Properties predicted by machine learning for materials that may not exist.

With ML-r2SCAN+rVV10, we obtain for Cs6Na3InGa2As6 (P21) an arithmetic mean of the phonon frequencies of 109 cm^-1. With ML-r2SCAN+rVV10, we obtain for Na4CdP2 (C2, No. 5) an arithmetic mean of the phonon frequencies of 159 cm^-1. Calculations on RuFe15 (P4/n, No. 85) with ML-r2SCAN yield an arithmetic mean of the phonon frequencies of 214 cm^-1. Calculations on CuSCN (Pnnm, No. 58) with ML-r2SCAN yield an arithmetic mean of the phonon frequencies of 423 cm^-1.